These calculated values have been blurred a little, so none is exact

Task: estimate the approximate HSE06 result for F_int, q = -1 in HfO2 (P21/c) (monoclinic).
Answer: migration barrier (within the (1 0 0) plane) 2.2 eV

Q: What does approximate r2SCAN give for B(Al) diffusing via V(Al) [-3] in AlN (wurtzite)?
A: The migration barrier (within the (0 0 1) plane) is 2.04 eV.